Calculated results with some random noise added

At the approximate HSE06 level, Be on In's site in bixbyite In2O3 shows a location of ε(0/-1) above the valence band edge of 1.76 eV. According to approximate HSE06, a complex of P on the N site and a missing Ga atom in wurtzite GaN (P63mc) (remark: P_N–v_Ga can rearrange into a lower defect) has a transition level above valence band (-1/-2) of 2.56 eV. According to approximate HSE06, O on C's site next to a vacancy of C in 3C-SiC has a (+2/+1) level measured from the valence band maximum of 0.9 eV. According to approximate HSE06, Sn on Hf's site next to Ti on Hf's site in monoclinic HfO2 has a -1/-3 charge-state transition energy above the VBM of 4.45 eV.